About these data: all values are estimated by a machine-learned model of the named method and are neither calculated nor measured. Some random noise has been added.

In ML-r2SCAN, the interface segregation energy (referenced to the dopant inside the semiconductor, negative if the best interface site attracts it) associated with an interface between amorphous Ba0.8La0.2O1.1 and Si(001) containing a substitutional Mg atom (remark: an idealized interface; a learned potential made the glass) is -2.8 eV.
Density functional theory with ML-r2SCAN+rVV10 puts the relaxed work of separation (cost per unit area of detaching the film, with the impurity on the more favourable face) for Ba(110) deposited over a sheet density of 3.4e14 F atoms per cm² on LaB6(111) (calcium hexaboride structure) (remark: this method has passed no lab check, and failed one on pairs that react) at about 1.21 J/m².
Note on an interstitial H atom bound to a vacancy decorated with two Bi on adjacent substitutional sites in silicon (remark: all defects neutral): interstitial trapping energy with ML-HSE06 is 2.2 eV.
ML-HSE06 | a single Ca atom replacing Ti and a single Li atom replacing Ti side by side in SrTiO3 | defect binding energy (pair and separate parts all uncharged, positive means bound) | -1.0 eV
